Estimates from a network trained on simulations for real and hypothetical materials:

We ran ML-r2SCAN on orthorhombic Ru3AlZr2 (Pmma) and found that its reflectance at a wavelength of 650 nm is 49.8 %.